Approximate values from a learned model for real and hypothetical materials.

- tetragonal intermetallic RhPdSn<sub>4</sub> (space group P4/mmm): ML-r2SCAN bulk modulus 101 GPa
- CaBiTaO6 (space group P-31c), Al on Bi's site: ML-r2SCAN with HSE06 band edges (remark: further charges may be stable) transition level above valence band (0/-1) 1.64 eV
- CaS2 (space group Cmce): ML-HSE06+D3 predicted band gap 2.33 eV
- LiPd7In2 (space group I4/mmm), (112) surface: ML-r2SCAN work function 4.48 eV
- amorphous Hf85Te11Zr4 oxide: ML-r2SCAN+rVV10 (remark: a learned potential made the glass) formation energy -3.44 eV/atom
- Ag3Mg7Mo2Te12 (space group I-42m): ML-r2SCAN bulk modulus 36.8 GPa
- Sc2SiO4(CO3) (space group P-1), neutral Si vacancy, Si-rich: ML-r2SCAN formation energy 12.78 eV
- monoclinic intermetallic Ru<sub>3</sub>Ga (space group C2/m), (203) face: ML-r2SCAN work function 4.89 eV
- orthorhombic As<sub>4</sub>Cd<sub>2</sub>Si (space group Pnma): ML-HSE06 predicted band gap 0.97 eV
- orthorhombic copper silicide (Cu<sub>2</sub>Si) (space group Fddd), one silicon and one copper atom with their lattice sites swapped, charge: 0: ML-r2SCAN energy to exchange two nearby atoms 1.26 eV
- monoclinic BaMo<sub>2</sub>O<sub>13</sub>P<sub>3</sub> (space group P2<sub>1</sub>/c): ML-r2SCAN+U hole mass 9.9 m_e
- amorphous Si<sub>0.53</sub>Te<sub>0.47</sub>O<sub>2</sub>: ML-r2SCAN (remark: a learned potential made the glass) static dielectric constant 9.7
- Sc (space group P6/mmm), dilute Ir solute: ML-r2SCAN heat of solution from its element -1.64 eV
- Sc2GaFe2GePd12 (space group P4/nmm): ML-r2SCAN+rVV10 predicted band gap 0.00 eV
- orthorhombic Bi<sub>2</sub>SiO<sub>5</sub>(100) covered by orthorhombic ScSi(111): ML-r2SCAN+rVV10 (remark: this method failed a lab check) work of separation 2.29 J/m²
- crystalline Hf3BeC4 on amorphous Al2O3 with 7 O/nm² between them: ML-r2SCAN (remark: a learned potential made the glass; this method failed a lab check) effective work function 4.31 eV
- Sc2Zr6C7 (space group Fm-3m): ML-r2SCAN shear modulus 145 GPa
- film of cubic Mg<sub>2</sub>Ge(111) on rhombohedral Al<sub>2</sub>O<sub>3</sub>(01-12): ML-r2SCAN+rVV10 with HSE06 band edges valence offset (film less substrate) 4.94 eV
- tetragonal rubidium sodium beryllium phosphide (RbNa<sub>2</sub>Be<sub>3</sub>P<sub>3</sub>) (space group P4/nmm): ML-r2SCAN formation energy -0.57 eV per atom
- amorphous Ca55Ba28P17 oxide: ML-r2SCAN+rVV10 (remark: a learned potential made the glass) density 3.92 g/cm³
- CdZnTe<sub>2</sub>(001) contacted by Ti<sub>3</sub>Pt<sub>5</sub>: ML-r2SCAN with HSE06 band edges (remark: this method failed a lab check) electron barrier 0.80 eV
- NbSbSe5 (space group P21/m): ML-r2SCAN+rVV10 plasma frequency 1.55 eV
- tetragonal thallium indium selenide (TlIn<sub>3</sub>Se<sub>2</sub>) (space group P-4m2), (001) face: ML-r2SCAN+rVV10 work function 3.74 eV
- trigonal thallium silicide (TlSi<sub>6</sub>) (space group P-3m1), one thallium and one silicon atom with their lattice sites swapped, charge: 0: ML-r2SCAN energy to exchange two nearby atoms 1.72 eV
- orthorhombic Ag<sub>2</sub>Am<sub>4</sub>Ba<sub>2</sub>Ca<sub>3</sub>Li<sub>2</sub>O<sub>13</sub> (space group Amm2): ML-DD-r2SCANH with spin-orbit coupling predicted band gap 2.51 eV
- tetragonal chromium vanadium oxide (CrV<sub>3</sub>O) (space group P4/mmm), (112) face: ML-PBEsol work function 4.10 eV
- monoclinic CuH<sub>2</sub>O<sub>14</sub>S<sub>4</sub> (space group P2<sub>1</sub>/c): ML-r2SCAN+rVV10 and HSE06 electronic permittivity 2.49
- Nb<sub>3</sub>Ba/a-HfO<sub>2</sub> gate stack: ML-r2SCAN (remark: a learned potential made the glass) unrelaxed work of separation 2.20 J/m²
- rhombohedral ordered Ba<sub>0.8</sub>Sr<sub>0.2</sub>Mg (space group R-3m): ML-r2SCAN formation energy -0.05 eV per atom
- ScZr5N3 (space group Cmmm), (131) surface: ML-r2SCAN surface energy 2.03 J/m²
- amorphous Si<sub>0.44</sub>C<sub>0.34</sub>H<sub>0.12</sub>N<sub>0.1</sub> (2.240 g/cc): ML-r2SCAN+rVV10 (remark: a learned potential made the glass) formation energy 0.02 eV/atom
- tetragonal yttrium oxyfluoride (space group P4<sub>2</sub>/nmc), (101) face, from the bulk band edges: ML-HSE06 ionization potential 7.25 eV